At the ML-DFT (r2SCAN) level, a (130)-oriented BeMg2S2Se surface in Cmc21, No. 36 (from the bulk band edges) shows an IP of 6.5 eV. At the ML-hybrid DFT (HSE06) level, a (001)-oriented Ca3N4Tl2 surface in P21/c, No. 14 (from the bulk band edges) shows an IP of 4.1 eV. At the ML-r2SCAN+rVV10 level, the (111) surface of RbSi2P3 in C2/c (from the bulk band edges) shows an IP of 4.2 eV. According to ML-hybrid DFT (HSE06), a (103)-oriented Ba2F2MgO2 surface in I4/mmm, No. 139 (from the bulk band edges) has an IP of 4.1 eV.